Estimates, from a fitted model

# ML-estimated c lattice parameter [nm]; ML-estimated atomic volume Ω [Å³]; ML-estimated bulk modulus B [GPa]; ML-estimated Young's modulus [GPa]
MnLi$_2$O$_6$S$_2$ [R$\bar{3}$m, No. 166]: 1.194, 12.5, 51, 61
Sn$_{0.79}$Sb$_{0.21}$O$_2$ [P4$_2$/mnm, No. 136]: 0.586, 11.8, 203, 249
FeMnK$_2$F$_7$ [P3$_1$21, No. 152]: 0.923, 14.8, 52, 62
TbN$_3$B$_2$ [P6/mmm, No. 191]: 0.4649, 10.5, 149, 204
Re$_{0.96}$Fe$_{0.04}$ [P6$_3$/mmc, No. 194]: 0.711, 14.6, 370, 441
RePt2O9 [P4/nmm]: 0.701, 13.4, 68, 95
HoLiRb$_2$Br$_6$ [I4/mmm, No. 139]: 1.270, 33, 17.1, 23.1
Cu$_5$Ba$_5$O$_{13}$ [P4/m, No. 83]: 0.622, 14.8, 85, 94
Ca3TaAl3(SiO7)2 [P321]: 0.4892, 12.0, 113, 124
H$_8$IrBr$_4$O$_4$ [P$\bar{4}$2$_1$c, No. 114]: 0.686, 14.5, 14.6, 18.8
GaPd0.01Au1.74P2 [I4/mmm]: 1.325, 18.7, 95, 97
Pr$_2$Pd$_2$In$_{0.64}$Si$_{0.36}$ [P4/mbm, No. 127]: 0.4660, 23, 75, 77